To the reader: each result here is what a machine-learned model estimates the named functional would give, not a calculation or measurement. Some random noise has been added.

The table lists the ML-predicted HSE06 E_bind for neutral pair from neutral constituents (> 0 is attractive) for a defect pair of substitutional vanadium and a nickel interstitial in diamond cubic Si (Fd-3m) as 2.35 eV.
The ML-predicted HSE06 result for the binding energy of the complex (> 0 is attractive) for neutral defects of C on Si's site next to Hf on Si's site in diamond cubic Si (Fd-3m) is about 1.4 eV.
The ML-predicted HSE06 prediction for the interstitial detachment energy (cost of moving the added interstitial far from the cluster, all species neutral) of an extra Nb atom between lattice sites trapped by a vacancy with four P on neighbouring lattice sites in diamond cubic elemental silicon (Fd-3m, No. 227) is about 1.27 eV.
When a complex of the Cr interstitial and the N interstitial in diamond cubic elemental silicon is treated with ML-predicted HSE06, the association energy for neutral defects (energy cost of separating the pair) is about 1.7 eV.
Here the association energy (neutral pair from neutral constituents, isolated defects minus complex) for a Znᵢ-Co(Ge) pair in zincblende Si₀.₅Ge₀.₅ (#216, alloy in an ordered configuration) is given by ML-predicted HSE06 as about 2.1 eV.
Here the pair binding energy (neutral pair from neutral constituents, energy cost of separating the pair) for a defect pair of In incorporated on the Ge sublattice and Pd incorporated on the Ge sublattice in zinc blende Si0.5Ge0.5 (chemically ordered alloy) is given by ML-predicted HSE06 as 0.55 eV.
Note on Cu at a substitutional site neighboring the W interstitial in diamond-cubic germanium (Fd3̄m): E_bind for neutral defects (positive = bound) with ML-predicted HSE06 is about 1.7 eV.
